Machine-learning estimates, not calculations

| Formula | Method | Work of separation [J/m²] |
|---|---|---|
| ZnAl2O4(100) (Fd-3m) grown on RbMnF3(100) (Pm-3m) | estimated r2SCAN+rVV10 | 1.89 |